A fitted model's guesses (not simulated directly)

When orthorhombic Ce2SnO4 in Pnma is calculated with ML-r2SCAN, the incompressibility is 72 GPa.
When the neutral V_Hg defect in tetragonal GaHg2AgS4 in I-42m (Hg-rich) is calculated with ML-r2SCAN, the ΔEf is 2.0 eV.
When amorphous TiO2–SiO2 (50 mol% TiO2, 50 mol% SiO2) is calculated with ML-r2SCAN with HSE06's shift (remark: a learned potential made the glass; this method failed a lab check), the predicted Tauc bandgap Eg is 4.5 eV.
When a (100)-oriented surface of monoclinic Ca2Mn3H2P4O16 in P21/c (from the bulk band edges) is calculated with ML-HSE06, the ionization potential (IP) is 6.9 eV.
When tetragonal La7FeSiAg7Te17 in P-421m is calculated with ML-HSE06 with spin-orbit coupling where it matters, averaged at 300 K, over all directions, the ⟨mh*⟩ (HSE06) is 0.7 m_e.
When monoclinic InIrBa4 in C2/c is calculated with ML-r2SCAN, the predicted Eg is 0.0 eV.
When cubic BeSe(110)/cubic CrN(100) is calculated with ML-r2SCAN+rVV10 (remark: this method failed a lab check), the ideal work of separation (W_sep) is 0.6 J m⁻².
When orthorhombic CoIn2TiSe6 in Ima2 is calculated with ML-r2SCAN, the formation enthalpy is -0.7 eV atom⁻¹.
We ran ML-r2SCAN+rVV10 on CuGaGe2P4 in I-4 and found that its incompressibility is 94 GPa.
We ran ML-r2SCAN+rVV10 on Pnma Ni2Ge(001) on Ia-3d Y3Al5O12(100), fit 2 (remark: this method failed a lab check) and found that its ideal work of separation (W_sep) is 1.5 J m⁻².
When tetragonal RhNi2Co in I4/mmm is calculated with ML-r2SCAN, the rigidity modulus is 99 GPa.
When orthorhombic InPO4 in Cmcm is calculated with ML-HSE06, the formation enthalpy is -2.1 eV atom⁻¹.
When LaTaAl15In4Mo7 in Amm2 is calculated with ML-r2SCAN, the formation enthalpy is -0.3 eV atom⁻¹.
We ran ML-HSE06 on tetragonal Pb2CO3F2 in P4/mbm and found that its electronic dielectric constant is 3.5.
We ran ML-r2SCAN with hybrid band edges on the a-ZnO0.73N0.18/GaN interface (remark: a learned potential made the glass; this method failed a lab check) and found that its CBO (barrier for electrons) is -0.8 eV.
When the O_Sb defect in chalcopyrite SnMgSb2 (in the growth that favours it most) is calculated with ML-r2SCAN+rVV10 with HSE06 band edges (remark: further charges may be stable), the defect formation energy with EF halfway between the VBM and CBM is 2.9 eV.
We ran ML-r2SCAN with HSE06's shift on amorphous (La2O3)0.771(Al2O3)0.133(HfO2)0.095 (remark: a learned potential made the glass; this method failed a lab check) and found that its predicted Tauc bandgap Eg is 5.1 eV.
When a (1-11)-oriented surface of triclinic Mo15CrY16O48 in P-1 (from the bulk band edges) is calculated with ML-HSE06, the ionization potential (IP) is 4.5 eV.
We ran ML-r2SCAN on monoclinic AgFeSc3 in P21/m and found that its bare plasma frequency ωpl is 1.9 eV.
We ran ML-HSE06 with spin–orbit coupling on the AlxGa1−xN (x = 0.375)/In0.25Al0.375Ga0.375N heterojunction, strained to Al0.8125Ga0.1875N (0001) (remark: this method failed a lab check) and found that its VBO (Al0.375Ga0.625N − In0.25Al0.375Ga0.375N) is -0.4 eV.
We ran ML-r2SCAN+rVV10 on F-43m CdS(110) on P212121 BaSiO3(001) (remark: this method failed a lab check) and found that its ideal work of separation (W_sep) is 0.6 J m⁻².
When the AlAs(001)–LaH2 interface is calculated with ML-r2SCAN, the γ_int is -0.5 J m⁻².
When monoclinic MgCa7SrBa7Ge8 in C2 is calculated with ML-r2SCAN+rVV10, the incompressibility is 32 GPa.
We ran ML-r2SCAN+rVV10 on the (102) surface of SrMgAsF in P4/nmm and found that its ionization potential (IP) is 3.8 eV.
When Li3VO4 in P2/c is calculated with ML-r2SCAN, the static relative permittivity is 26.
When cubic IrKCs2Cl6 in Fm-3m is calculated with ML-HSE06, the predicted Eg is 3.6 eV.
We ran ML-r2SCAN on the (0001) surface of CsScTe2 in P-3m1 (from the bulk band edges) and found that its ionization potential (IP) is 1.7 eV.
We ran ML-r2SCAN on tetragonal Mg4La3 in I4/mmm and found that its incompressibility is 33 GPa.
When the (311) surface of Li2IrGa in F-43m is calculated with ML-r2SCAN, the WF is 3.4 eV.
When monoclinic MoS2Cl3 in P21/c is calculated with ML-r2SCAN+U+rVV10, the conduction-band effective mass is 4 m_e.
We ran ML-r2SCAN+rVV10 on rhombohedral ZnIn3S8 in R-3 and found that its incompressibility is 71 GPa.
We ran ML-r2SCAN+rVV10 on orthorhombic Ca6Y4As4RuSe2 in Fmm2 and found that its incompressibility is 59 GPa.